Learned estimates of DFT results:

formula	space group	case	method	ionization potential [eV]
Ca2Bi2TeSe3O5	C2/m, #12	(001)-oriented surface, from the bulk band edges	ML-HSE06	5.78
KB3O5	Pna21, #33	(010)-oriented surface, from the bulk band edges	ML-HSE06	7.99
WO3	Pc, #7	(010)-oriented surface, from the bulk band edges	ML-HSE06	9.48
TiN2	Pa-3, #205	(201)-oriented surface, from the bulk band edges	ML-HSE06	5.17
YAgS2	Cmmm, #65	(021)-oriented surface, from the bulk band edges	ML-r2SCAN	5.49
BaNb2F12	P1, #1	(1-10)-oriented surface, from the bulk band edges	ML-HSE06	11.64
SrAg2Te2	P-3m1, #164	(10-12)-oriented surface, from the bulk band edges	ML-HSE06	4.97
Li3TlCl6	R3, #146	(10-10)-oriented surface, from the bulk band edges	ML-r2SCAN	8.14
CaTa2O6	C2/m	(110) surface, from the bulk band edges	ML-HSE06	8.36
SrMnO3	P63/mmc, #194	(11-20)-oriented surface, from the bulk band edges	ML-r²SCAN+U	6.41
CaV(AsO4)2	C2/m, #12	(101)-oriented surface, from the bulk band edges	ML-r²SCAN+U	7.07
Ti3Sb4O12	I-43d, #220	(110)-oriented surface, from the bulk band edges	ML-r2SCAN	6.73